{"compound": "In0.3125Ga0.6875As0.75Sb0.25/In0.5625Al0.4375As0.75Sb0.25 heterostructure on a (001) GaSb substrate", "method": "ML-HSE06+SOC", "remark": "this method failed a lab check", "conduction band offset E_c(second layer) − E_c(first layer) [eV]": 0.42}
{"compound": "InAsP (50% P)/Zn0.375Cd0.0625Mg0.5625Se0.8125S0.1875 heterostructure on a (001) AlAs0.55Sb0.45 substrate", "method": "ML-HSE06+SOC", "remark": "this method failed a lab check", "conduction band offset E_c(second layer) − E_c(first layer) [eV]": 0.75}
{"compound": "InGaAs (37.5% In)/AlGaAs (43.75% Al) heterostructure on a (001) InP substrate", "method": "ML-HSE06+SOC", "remark": "this method failed a lab check", "conduction band offset E_c(second layer) − E_c(first layer) [eV]": 0.63}
{"compound": "AlAsP (18.75% P)/In0.75Ga0.25As0.0625P0.9375 heterostructure on a (001) GaAs substrate", "method": "ML-HSE06+SOC", "remark": "this method failed a lab check", "conduction band offset E_c(second layer) − E_c(first layer) [eV]": -0.14}
{"compound": "In0.3125Ga0.6875As0.75Sb0.25/InAlP (81.25% In) heterostructure on a (110) InP substrate", "method": "ML-HSE06+SOC", "remark": "this method failed a lab check", "conduction band offset E_c(second layer) − E_c(first layer) [eV]": 0.32}
{"compound": "Al0.5Ga0.5As0.125Sb0.875/AlSb on GaSb(001)", "method": "ML-HSE06+SOC", "remark": "this method failed a lab check", "conduction band offset E_c(second layer) − E_c(first layer) [eV]": 0.12}
{"compound": "GaAs0.8125P0.1875/GaAs0.6875Sb0.3125 on GaAs(110)", "method": "ML-HSE06+SOC", "remark": "this method failed a lab check", "conduction band offset E_c(second layer) − E_c(first layer) [eV]": 0.03}
{"compound": "SiGe (18.75% Ge)/GaSb heterostructure on a (110) MgS0.9375Te0.0625 substrate", "method": "ML-HSE06+SOC", "remark": "this method failed a lab check", "conduction band offset E_c(second layer) − E_c(first layer) [eV]": 0.45}
{"compound": "GaAsP (75% P)/Al0.4375Ga0.5625As0.75Sb0.25 heterostructure on a (001) GaAs substrate", "method": "ML-HSE06+SOC", "remark": "this method failed a lab check", "conduction band offset E_c(second layer) − E_c(first layer) [eV]": 0.18}
{"compound": "InAlSb (81.25% In)/Hg0.5Cd0.5Se0.0625Te0.9375 heterostructure on a (110) MgTe substrate", "method": "ML-HSE06+SOC", "remark": "this method failed a lab check", "conduction band offset E_c(second layer) − E_c(first layer) [eV]": -0.34}
{"compound": "Al0.5Ga0.5As0.875Sb0.125/InGaP (43.75% In) heterostructure on a (110) In0.25Al0.75P substrate", "method": "ML-HSE06+SOC", "remark": "this method failed a lab check", "conduction band offset E_c(second layer) − E_c(first layer) [eV]": 0.14}
{"compound": "In0.75Ga0.25As/GaAs0.4375Sb0.5625 on In0.25Al0.75As(110)", "method": "ML-HSE06+SOC", "remark": "this method failed a lab check", "conduction band offset E_c(second layer) − E_c(first layer) [eV]": 0.62}
{"compound": "InAs/HgCdS (56.25% Hg) heterostructure on a (110) GaSb substrate", "method": "ML-HSE06+SOC", "remark": "this method failed a lab check", "conduction band offset E_c(second layer) − E_c(first layer) [eV]": -0.20}
{"compound": "GaAsSb (87.5% Sb)/AlAsSb (62.5% Sb) heterostructure on a (001) InP substrate", "method": "ML-HSE06+SOC", "remark": "this method failed a lab check", "conduction band offset E_c(second layer) − E_c(first layer) [eV]": 0.07}
{"compound": "InAlP (68.75% In)/In0.875Ga0.125As0.75P0.25 heterostructure on a (001) InP substrate", "method": "ML-HSE06+SOC", "remark": "this method failed a lab check", "conduction band offset E_c(second layer) − E_c(first layer) [eV]": -0.76}
{"compound": "In0.875Al0.125As0.4375P0.5625/GaAsSb (93.75% Sb) heterostructure on a (001) GaSb substrate", "method": "ML-HSE06+SOC", "remark": "this method failed a lab check", "conduction band offset E_c(second layer) − E_c(first layer) [eV]": 0.39}
{"compound": "AlAs0.3125Sb0.6875/In0.25Al0.75As on Al0.875Ga0.125Sb(001)", "method": "ML-HSE06+SOC", "remark": "this method failed a lab check", "conduction band offset E_c(second layer) − E_c(first layer) [eV]": -0.30}
{"compound": "ZnCdSe (50% Zn)/In0.1875Al0.5Ga0.3125As0.25Sb0.75 heterostructure on a (001) InP substrate", "method": "ML-HSE06+SOC", "remark": "this method failed a lab check", "conduction band offset E_c(second layer) − E_c(first layer) [eV]": 0.79}
{"compound": "Zn0.4375Cd0.5625Se/Cd0.5Mg0.5S0.5Se0.5 on InP(001)", "method": "ML-HSE06+SOC", "remark": "this method failed a lab check", "conduction band offset E_c(second layer) − E_c(first layer) [eV]": 0.35}
{"compound": "SiGe (18.75% Ge)/SiGe (25% Ge) heterostructure on a (001) Si0.40625Ge0.59375 substrate", "method": "ML-HSE06+SOC", "remark": "this method failed a lab check", "conduction band offset E_c(second layer) − E_c(first layer) [eV]": 0.06}
{"compound": "InGaN (6.25% In)/GaN heterostructure on a (0001) ZnO substrate", "method": "ML-HSE06+SOC", "remark": "this method failed a lab check", "conduction band offset E_c(second layer) − E_c(first layer) [eV]": 0.14}
{"compound": "AlGaAs (12.5% Al)/In0.625Al0.25Ga0.125As0.25P0.75 heterostructure on a (110) GaP substrate", "method": "ML-HSE06+SOC", "remark": "this method failed a lab check", "conduction band offset E_c(second layer) − E_c(first layer) [eV]": -0.25}
{"compound": "HgMgS (62.5% Hg)/In0.25Al0.5625Ga0.1875P heterostructure on a (001) GaAs substrate", "method": "ML-HSE06+SOC", "remark": "this method failed a lab check", "conduction band offset E_c(second layer) − E_c(first layer) [eV]": 0.94}
{"compound": "AlGaAs (25% Al)/In0.4375Al0.5Ga0.0625As0.75P0.25 heterostructure on a (001) In0.25Ga0.75As substrate", "method": "ML-HSE06+SOC", "remark": "this method failed a lab check", "conduction band offset E_c(second layer) − E_c(first layer) [eV]": 0.12}